These calculated values have been blurred a little, so none is exact

When Ga on Si's site next to interstitial H in α-quartz SiO2 (P3221) is calculated with approximate DFT-HSE06, the E_bind for Fermi energy at mid-gap (isolated defects minus complex) is 1.85 eV.
When Hf on Al's site next to Hf on Al's site in theta-Al2O3 (C2/m) is calculated with approximate DFT-HSE06 (remark: the host may rearrange around Hf_Al–Hf_Al(-1); the host may rearrange around Hf_Al–Hf_Al(-2)), the (-2/-1) CTL above the VBM is 6.43 eV.
When the Zr-Y pair (ZrHf–YHf) in polar orthorhombic HfO2 (Pca21) is calculated with approximate DFT-HSE06, the E_bind for (Y(Hf)-Zr(Hf))^-1 formed from Y(Hf)^-1 + Zr(Hf)^0 (isolated defects minus complex) is -0.31 eV.
When C on O's site next to Zr on Ga's site in β-Ga2O3 (C2/m) is calculated with approximate DFT-HSE06 (remark: C_O–Zr_Ga(+4) has rearranged away from the named sites; C_O–Zr_Ga(+4) may not be converged), the E_bind for (C(O)-Zr(Ga))^+4 formed from C(O)^+3 + Zr(Ga)^+1 (isolated defects minus complex) is -0.79 eV.
We ran approximate DFT-HSE06 on the C-C pair (CGe–CGe) in diamond-cubic Ge and found that its E_bind for Fermi energy at the valence band edge (isolated defects minus complex) is -1.52 eV.
We ran approximate DFT-r2SCAN on Mg(i) diffusion in cuprite Cu2O (+2 charge state) (remark: The lowest form's or the saddle's largest moves, in the smaller cell and then in HSE06, add up to over 0.8 Å, so HSE06's value is less sure) and found that its 3D migration barrier is 0.08 eV.
When the N-Al pair (NO–AlZn) in wurtzite ZnO is calculated with approximate DFT-HSE06, the E_bind for (Al(Zn)-N(O))^+1 formed from Al(Zn)^+1 + N(O)^0 (isolated defects minus complex) is -0.03 eV.
We ran approximate DFT-HSE06 on Sr on Hf's site next to Ti on Hf's site in HfZrO4 (Pc) (an ordered alloy) and found that its (-3/-2) CTL above the VBM is 3.86 eV.